1. TiBiYO6 (P312): ML-r2SCAN vl 6.12 km s⁻¹
2. PdCoY (Imma): ML-r2SCAN imaginary dielectric function ε2 (interband only) at 5 eV 7.19